Rough figures, taken from calculations and perturbed at random.

For the binding energy (positive if they attract) (Zr_Al(0) + H_i(-1) → Zr_Al–H_i(-1)) of Zr on Al's site next to interstitial H in α-Al2O3 (R-3c), approximate HSE yields about 1.62 eV.
If approximate PBE0 is used for the complex formed by magnesium incorporated on the zirconium sublattice and niobium incorporated on the zirconium sublattice (Mg_Zr–Nb_Zr) in monoclinic ZrO2, the resulting binding energy (positive if they attract) (Mg_Zr(-2) + Nb_Zr(-1) → Mg_Zr–Nb_Zr(-3)) is about -0.34 eV.
For a system consisting of In on Sn's site next to K on Sn's site in alpha-SnO (P4/nmm), the approximate HSE binding energy (positive if they attract) (Fermi level at the conduction band's bottom) is 0.0 eV.
The predicted binding energy (positive if they attract) (N_O(-1) + Sc_Hf(-1) → N_O–Sc_Hf(-2)) for the complex formed by nitrogen incorporated on the oxygen sublattice and scandium incorporated on the hafnium sublattice (N_O–Sc_Hf) in monoclinic HfO2, using approximate r²SCAN, is about -0.4 eV.
The short answer is that the approximate HSE binding energy (positive if they attract) (Fermi level at the valence band's top) for the complex formed by aluminum incorporated on the magnesium sublattice and aluminum incorporated on the magnesium sublattice (Al_Mg–Al_Mg) in MgO (Fm-3m, No. 225) is about -0.51 eV.
The approximate PBE0 number for the binding energy (positive if they attract) (B_Si(0) + Zr_Si(0) → B_Si–Zr_Si(0)) of the complex formed by boron incorporated on the silicon sublattice and zirconium incorporated on the silicon sublattice (B_Si–Zr_Si) in low quartz (SiO2) is 0.70 eV.
The approximate HSE prediction for the binding energy (positive if they attract) (La_Zr(-1) + Si_Zr(+1) → La_Zr–Si_Zr(0)) of the complex formed by lanthanum incorporated on the zirconium sublattice and silicon incorporated on the zirconium sublattice (La_Zr–Si_Zr) in m-ZrO2 is 1.2 eV.
For B on C's site next to P on C's site in 4H-SiC (P63mc), we find the approximate HSE binding energy (positive if they attract) (B_C(-1) + P_C(+1) → B_C–P_C(0)) to be 0.4 eV.
